Formula; Symmetry; Functional; Remark; Result
amorphous As68Al32 oxynitride with 14% N; -; ML-hybrid DFT (HSE06); a learned potential made the glass; estimated E_g (with band tails) 3.9 eV
Na2MnS2; Ibca; ML-r2SCAN+U; -; bulk modulus B 36 GPa